Neural-network predictions.

We ran ML-DFT-r2SCAN on hexagonal YTh2(11-21) surface [P6/mmm, #191] and found that its surface formation energy is 1.17 J/m2.